Machine-learning estimates, not calculations

According to surrogate r²SCAN+rVV10, TaO2(110) [P4_2/mnm] on Xe(111) [Fm-3m] (remark: this method failed a lab check: work of separation) has a work of separation W_sep of 0.3 J/m2.